# Predictions of a model fitted to DFT for known or invented materials

Ir12Mn2P7 (P21/m) was studied in ML-r2SCAN meta-GGA, where its shear modulus equals 84 GPa.
AlGa4AgTe8 (P-42m) was studied in ML-r2SCAN and r2SCAN+rVV10, where its static dielectric constant ε_0 equals 12.1.
amorphous Si82Co12C6 oxynitride with 12% N was studied in ML-r2SCAN+rVV10 (remark: a learned potential made the glass), where its mass density equals 2.57 g cm⁻³.
Within ML-r2SCAN meta-GGA, Cu2AuGa (Pmmn) is found to have a plasma frequency ω_p of 7.68 eV.
Within ML-r2SCAN+rVV10, amorphous Ni92La5Zr3 oxide (remark: a learned potential made the glass) is found to have an E-modulus of 102 GPa.
Within ML-r2SCAN+rVV10 with HSE06 band edges, P41212 SiO2(100) on P3221 SiO2(10-10) is found to have a valence band step from the substrate to the film of 0.30 eV.
Within ML-r2SCAN+rVV10, CaPb4Te5 (I4/mmm) is found to have a predicted band gap of 1.19 eV.
Within ML-r2SCAN meta-GGA, Mn2Mg2CaBaSi2 (P63/mmc) is found to have a shear modulus of 33.4 GPa.
Within ML-r2SCAN+rVV10 with HSE06 band edges, Tl(0001) on Sr-ended SrZrO3(010) (orthorhombic perovskite structure) is found to have a φ_Bn of 2.14 eV.
amorphous Ge22As13Se65 was studied in ML-r2SCAN+rVV10 (remark: a learned potential made the glass), where its formation energy equals -0.14 eV per atom.
Within ML-r2SCAN+rVV10, Ta2Te3(20-1) (C2/m) on a Bi2MoO6(100) (Pca21) substrate (remark: this method failed a lab check) is found to have a work of interfacial separation of 0.31 J/m2.
PdRb2Ge2S6 (Immm) was studied in ML-r2SCAN meta-GGA, where its K_0 equals 15.2 GPa.
Within ML-r2SCAN+rVV10, NaVO4H2 (11-1) (C2/c) is found to have a specific surface energy of 0.45 J/m2.
Within ML-r2SCAN with HSE06 band edges, an oxygen monovacancy (VO) in CuBaO2Cl (Cmcm) (remark: further charges may be stable) is found to have a donor level (1+/0) above E_v of 1.32 eV.
Within ML-r2SCAN meta-GGA, MnCoZn4 (C2/m) is found to have an enthalpy of formation of -0.06 eV per atom.
amorphous As25Ge23N49Te3 was studied in ML-HSE06 hybrid DFT (remark: a learned potential made the glass), where its predicted bandgap energy with band tails omitted equals 2.66 eV.